# Machine-learning estimates for possibly hypothetical materials

[ML-r2SCAN and r2SCAN+rVV10] AlKGeSe4 (I-4): static relative permittivity = 8.0
[ML-r2SCAN] Ca2MnBWN5 (Pmn21): static relative permittivity = 12.7